Output of a DFT surrogate for real and hypothetical materials (not first-principles results).

Calculations on CaHf2Cu4Ge4 [Immm, orthorhombic] with ML-r2SCAN meta-GGA yield an interband contribution to ε2 at 2 eV of 19.7. With ML-r2SCAN meta-GGA, we obtain for Ti2IGa3 [P21/c, monoclinic] a ρ_calc of 6.16 g/cc.